Machine-learning estimates, not calculations

crystal	symmetry	case	method	remark	result
w-AlN	-	C on Al's site next to a vacancy of Al	surrogate HSE06	-	reaction energy gain for C_Al(+1) + v_Al(+1) → C_Al–v_Al(+2) 0.91 eV
zinc-blende GaAs	-	single Ti atom replacing Ga as a nearest neighbour of the K_i defect	ML-predicted HSE06	-	binding energy (positive if they attract) (Ti_Ga(+1) + K_i(+1) → Ti_Ga–K_i(+2)) -0.2 eV
wurtzite GaN	-	silver in place of one gallium atom paired with a nitrogen atom at an interstitial site	ML-HSE06	-	binding energy (positive if they attract) (Ag_Ga(0) + N_i(+1) → Ag_Ga–N_i(+1)) 2.05 eV
h-BN	P63/mmc	complex of one In atom in place of a host B atom and Fe at a site normally held by B at nearest-neighbour separation	ML-HSE06	shallow levels aren't counted	charge transition level (-1/-2) below the conduction band minimum 0.11 eV
rutile SnO2	-	one Ca atom in place of a host Sn atom adjacent to an extra Ni atom between lattice sites	surrogate HSE06	-	pair binding energy (Ca_Sn(-1) + Ni_i(+2) → Ca_Sn–Ni_i(+1)) 2.53 eV
rutile GeO2	P42/mnm	first-neighbour pair formed by the P-on-O substitution and As at a site normally held by O	ML-estimated HSE06	-	binding energy (positive if they attract) (As_O(+1) + P_O(+1) → As_O–P_O(+2)) 2.53 eV
fluorite CeO2	-	vacancy on the oxygen site paired with a chromium interstitial	ML-estimated HSE06	-	fixed-charge binding energy (q = +1) 1.19 eV
zinc-blende InP	-	nearest-neighbor pair of a Sc atom occupying an In site and substitutional F on the P sublattice	ML-estimated HSE06	-	binding energy associated with F_P(+2) + Sc_In(0) → F_P–Sc_In(+2) 0.39 eV
4H-SiC	-	F_C-Mg_Si complex	estimated HSE06	shallow levels aren't counted	energy of the +1/0 transition above the valence band top 1.83 eV
HfSiO4	I41/amd	extra Cu atom between lattice sites paired with the Se-on-O substitution at nearest-neighbour distance	ML-predicted HSE06	-	association energy for Se_O(0) + Cu_i(+2) → Se_O–Cu_i(+2) 0.77 eV
rock-salt MgO	-	C interstitial carrying total charge -2	ML-predicted r2SCAN	-	migration enthalpy 2.17 eV
rutile TiO2	-	Cu on Ti's site next to Mn on Ti's site	ML-predicted HSE06	-	energy gain upon Cu_Ti(-1) + Mn_Ti(+1) → Cu_Ti–Mn_Ti(0) 0.34 eV
monoclinic HfO2	-	Ag_int carrying total charge 0	surrogate r2SCAN	-	migration energy 2.07 eV
α-Al2O3	-	Li in place of one Al atom next to S in place of one O atom	surrogate HSE06	-	binding energy at E_F = the valence band's top 4.79 eV
baddeleyite (ZrO2)	-	hydrogen atom at an interstitial site beside an extra, interstitial carbon atom	ML-predicted HSE06	shallow levels aren't counted	+5/+3 level below the conduction band minimum 2.69 eV
Si	-	defect pair of substitutional I and a vanadium interstitial defect	ML-hybrid DFT (HSE06)	-	association energy ((I_Si–vanadium_i)^{+} from I_Si^{0} + vanadium_i^{+}, energy cost of separating the pair) 1.17 eV
β-Si3N4	-	Ca-on-Si substitution directly beside one La atom in place of a host Si atom	estimated HSE06	-	fixed-charge binding energy for Ca_Si(-1) + La_Si(0) → Ca_Si–La_Si(-1) 1 eV
bulk 2H-MoS2	-	Mo vacancy next to one Nb atom in place of a host Mo atom	surrogate HSE06	-	binding energy when E_F lies at mid-gap -0.25 eV
α-quartz SiO2	-	interstitial F immediately neighbouring a single Si vacancy	surrogate HSE06	shallow levels aren't counted	transition level below conduction band (-1/-3) 2.75 eV